According to ML-r²SCAN+rVV10, Sb₂P₃Se₉ (space group P2₁/c) has a cohesive energy Ec of 3.11 eV/atom.